Values estimated by a neural network for possibly hypothetical materials (not calculations)

compound, space group, functional, shear modulus [GPa]
Mo3Rh3Pt2, Pmmm, ML-r2SCAN+rVV10, 160
HgCoF4, P2_1/c, ML-r2SCAN+U, 22